ML estimates for known or invented materials (not simulated directly):

CdGeN2 in #122, Sb substitutional on Ge (SbGe)
functional: ML-HSE06
remark: further charges may be stable
donor level (+1/0) above Ev: 2.03 eV

ordered W0.5Mo0.5S2 in #38, Re substitutional on W (ReW)
functional: ML-r²SCAN+rVV10 with HSE06 band edges
remark: further charges may be stable
donor level (+1/0) above Ev: 1.15 eV

C19H14F3OP in #2, native F interstitial (F_i)
functional: ML-HSE06
remark: further charges may be stable
donor level (+1/0) above Ev: 0.79 eV

CdIn4P4Se in #160, Sn substitutional on In (SnIn)
functional: ML-DD-RSH-CAM
remark: further charges may be stable
donor level (+1/0) above Ev: 1.36 eV

ordered Mg0.8Zn0.2S in #119, Zn-on-S antisite defect (ZnS)
functional: ML-DD-RSH-CAM
remark: further charges may be stable
donor level (+1/0) above Ev: 3.39 eV

Cu2Se4SiZn in #31, Al substitutional on Zn (AlZn)
functional: ML-HSE06
remark: further charges may be stable
donor level (+1/0) above Ev: 1.68 eV

AgLiO4Sc2 in #164, H interstitial (H_i)
functional: ML-r²SCAN with HSE06 band edges
remark: further charges may be stable
donor level (+1/0) above Ev: 2.80 eV

GdLuO3 in #78, native Gd interstitial (Gd_i)
functional: ML-r²SCAN with HSE06 band edges
remark: further charges may be stable
donor level (+1/0) above Ev: 4.88 eV

AsGa3P2 in #186, Te substitutional on As (TeAs)
functional: ML-r²SCAN with HSE06 band edges
remark: further charges may be stable
donor level (+1/0) above Ev: 1.86 eV

scheelite-type F4SrZn, Se substitutional on F (SeF)
functional: ML-r²SCAN with HSE06 band edges
remark: further charges may be stable
donor level (+1/0) above Ev: 3.39 eV

BaCN2 in R-3m, N vacancy
functional: ML-r²SCAN with HSE06 band edges
remark: further charges may be stable
donor level (+1/0) above Ev: 3.39 eV

BaHgS2 in #26, native S interstitial (S_i)
functional: ML-r²SCAN+rVV10 with HSE06 band edges
remark: further charges may be stable
donor level (+1/0) above Ev: 0.56 eV

MgIn2S4 in Cccm, In on S's site
functional: ML-DD-RSH-CAM
remark: further charges may be stable
donor level (+1/0) above Ev: 2.73 eV

Ag2HfO5Si in #139, Hf vacancy (VHf)
functional: ML-r²SCAN with HSE06 band edges
remark: further charges may be stable
donor level (+1/0) above Ev: 0.55 eV

NaCuTiS3 in Pnma, Mg on Cu's site
functional: ML-HSE06
remark: further charges may be stable
donor level (+1/0) above Ev: 0.74 eV

Cu2SiTe3 in #9, Ag substitutional on Cu (AgCu)
functional: ML-HSE06
remark: further charges may be stable
donor level (+1/0) above Ev: 0.01 eV

KMg4Al9Si9O36 in P1, O vacancy
functional: ML-r²SCAN with HSE06 band edges
remark: further charges may be stable
donor level (+1/0) above Ev: 3.07 eV

C17H17ClN2O3 in #2, Nb substitutional on C (NbC)
functional: ML-r²SCAN with HSE06 band edges
remark: further charges may be stable
donor level (+1/0) above Ev: 1.77 eV

Mg2TeSe in Cm, W on Mg's site
functional: ML-r²SCAN+rVV10 with HSE06 band edges
remark: further charges may be stable
donor level (+1/0) above Ev: 1.66 eV

NaHgReO4 in Cmcm, interstitial Re
functional: ML-r²SCAN with HSE06 band edges
remark: further charges may be stable
donor level (+1/0) above Ev: 1.99 eV

N3Sr2Ta in #15, Ti substitutional on Ta (TiTa)
functional: ML-HSE06
remark: further charges may be stable
donor level (+1/0) above Ev: 0.50 eV

KH4F5 in I41/a, O on F's site
functional: ML-r²SCAN with HSE06 band edges
remark: further charges may be stable
donor level (+1/0) above Ev: 2.55 eV

Ga2MgMn2O8 in #44, Mg vacancy (VMg)
functional: ML-HSE06
remark: further charges may be stable
donor level (+1/0) above Ev: 1.15 eV

Cd2InMo3Se8 in R-3m, Mo on In's site
functional: ML-r²SCAN with HSE06 band edges
remark: further charges may be stable
donor level (+1/0) above Ev: 0.50 eV

ordered Cd0.5Zn0.5Te in #8, Te-on-Zn antisite defect (TeZn)
functional: ML-DD-RSH-CAM
remark: further charges may be stable
donor level (+1/0) above Ev: 0.56 eV

ordered ZnGeAs0.5Sb1.5 in #146, Sb vacancy (VSb)
functional: ML-DD-RSH-CAM
remark: further charges may be stable
donor level (+1/0) above Ev: 0.06 eV

Al4C3 in #166, Sn substitutional on Al (SnAl)
functional: ML-r²SCAN with HSE06 band edges
remark: further charges may be stable
donor level (+1/0) above Ev: 2.17 eV

Cd2S3Zn in #44, native Zn interstitial (Zn_i)
functional: ML-r²SCAN with HSE06 band edges
remark: further charges may be stable
donor level (+1/0) above Ev: 2.24 eV

Ba3In2O6 in I4/mmm, F on O's site
functional: ML-HSE06
remark: further charges may be stable
donor level (+1/0) above Ev: 2.09 eV

ordered BeSn0.5Si0.5P2 in #82, P vacancy (VP)
functional: ML-HSE06
remark: further charges may be stable
donor level (+1/0) above Ev: 0.92 eV

SrMgSi in Pnma, interstitial Sr
functional: ML-r²SCAN with HSE06 band edges
remark: further charges may be stable
donor level (+1/0) above Ev: 0.37 eV

ordered CuGe0.5Sn0.5Se1.5S0.5 in #8, Mg substitutional on Cu (MgCu)
functional: ML-HSE06
remark: further charges may be stable
donor level (+1/0) above Ev: 0.74 eV